# ML estimates (not first-principles results)

crystal; space group; case; functional; ionization potential [eV]
YAlO2S; Pnma; (121) surface; ML-r2SCAN+rVV10; 6.01
(20-1) KScS2O8 surface; No. 12; -; ML-r2SCAN; 7.47
BaTi2O5; Cmce; (001) surface; ML-r2SCAN+rVV10; 5.10
(0001) NaAlTe2O8 surface; No. 147; -; ML-r2SCAN; 7.16
(010) Nb8CaO14 surface; No. 55; -; ML-r2SCAN; 5.36
Ta3AsO10; P1; (1-11) surface; ML-r2SCAN; 7.36
HfMo2O8; C2/c; (001) surface; ML-r2SCAN; 8.42
(101) CuK3Te2 surface; No. 62; -; ML-r2SCAN+rVV10; 2.53
(11-1) KAsTe surface; No. 166; -; ML-r2SCAN+rVV10; 4.11
(110) Cs8Sb2Po surface; No. 71; -; ML-r2SCAN+rVV10; 1.77
(231) GaCu3Cs2S4 surface; No. 72; -; ML-r2SCAN; 3.76
Tl2AgVSe4; P2/c; (100) surface; ML-r2SCAN+rVV10; 5.01
MgCa(SO4)2; P-1; (010) surface; ML-r2SCAN; 7.89
(001) SnFeTiSbO8 surface; No. 62; -; ML-r2SCAN+U+rVV10; 7.52
ThSnS4; I41; (101) surface; ML-r2SCAN; 6.30
(011) ordered Sn0.5Si0.5O2 surface; No. 13; -; ML-r2SCAN; 7.70